# A fitted model's guesses for real and hypothetical materials

When a-B0.5Si0.4Pb0.1O1.65 is calculated with ML-r2SCAN meta-GGA (remark: a learned potential made the glass), the zero-frequency dielectric constant is 4.92.
When amorphous Mo52Zr30Te18 oxide is calculated with ML-r2SCAN meta-GGA (remark: a learned potential made the glass), the zero-frequency dielectric constant is 15.6.
We ran ML-r2SCAN meta-GGA on a-Zr0.37H0.31C0.23O0.09 (density 2.318 g/cm³) (remark: a learned potential made the glass) and found that its zero-frequency dielectric constant is 18.0.
When a-Si0.52Mg0.3Ge0.18O1.7 is calculated with ML-r2SCAN meta-GGA (remark: a learned potential made the glass), the zero-frequency dielectric constant is 6.19.